About these data: all values are estimated by a machine-learned model of the named method and are neither calculated nor measured. Some random noise has been added.

Next is the (Sb_Mg–v_Mg) defect complex in B1 MgO, where ML-estimated HSE06 puts the binding energy (positive if they attract) (between neutral defects) at 5.4 eV.
For reference, the ML-estimated HSE06 E_bind for neutral defects (energy released on pairing) for As on S's site next to Sr on Mo's site in 2H-MoS2 (P63/mmc) is about 0.3 eV.
Next is the (H(i) + B(La)) complex in hexagonal lanthanum sesquioxide, where ML-estimated HSE06 puts the pairing energy for neutral defects (positive means attraction) at 1.7 eV.
The value we adopt for the ML-estimated HSE06 binding energy (positive if they attract) (between neutral defects) of vanadium on Al's site next to vanadium on Al's site in theta-Al2O3 (C2/m) is 1.2 eV.
This section concerns a C–C defect pair (C_O–C_Al) in corundum (Al2O3), whose pair binding energy (positive means attraction) for neutral defects in ML-estimated HSE06 is about 6.2 eV.
The binding energy (positive if they attract) (between neutral defects) obtained with ML-estimated HSE06 for Sc on the Sn site paired with a Ta interstitial defect in cassiterite (tin dioxide) is 3.50 eV.
At the ML-estimated HSE06 level, the pair binding energy (> 0 is attractive) for neutral defects for the (Pt(i)–Li(i)) defect complex in gallium(III) phosphide (GaP) is 1.3 eV.
In ML-estimated HSE06, the binding energy (positive if they attract) (between neutral defects) associated with a vacancy of N next to S on N's site in beta-Si3N4 (P63/m) is about 1.90 eV.
We report the ML-estimated HSE06 complex binding energy (sum of the two neutral formation energies minus that of the neutral pair) for an added tantalum atom on top of the layer next to an added sulfur atom on top of the layer in MoSe2 monolayer as 2.40 eV.
The short answer is that the ML-estimated HSE06 binding energy (positive if they attract) (between neutral defects) for a defect pair of interstitial zirconium and boron-site tantalum (Zr_{i}–Ta_{B}) in cubic BAs (F-43m, No. 216) is 2.5 eV.
For a selenium–bromine defect pair (Se$_{P}$–Br$_{P}$) in 3C-gallium(III) phosphide, ML-estimated HSE06 gives the E$_{bind}$ for neutral pair from neutral constituents (energy released on pairing) as 0.4 eV.
Density functional theory with ML-estimated HSE06 puts the binding energy of the complex (neutral pair from neutral constituents, > 0 is attractive) for the Bi–Hf complex (Bi_Ca–Hfᵢ) in fluorite CaF₂ at about 0.3 eV.
